Estimates for ideal, clean interfaces

rhombohedral SrCN2(01-12)/orthorhombic Ge2ON2(110) interface by ML-predicted r2SCAN+rVV10 => W_sep 1.2 J/m²
Fm-3m NaH(100) on I4/mcm BaTe2(112) by ML-predicted r2SCAN+rVV10 => W_sep 0.37 J/m²
orthorhombic PtO2(010)/orthorhombic BaSiO3(001) interface by ML-predicted r2SCAN+rVV10 => W_sep 0.95 J/m²
I-4 ZnGa2Te4(001) on I-42d CuAlTe2(001) by ML-predicted r2SCAN+rVV10 => W_sep 0.82 J/m²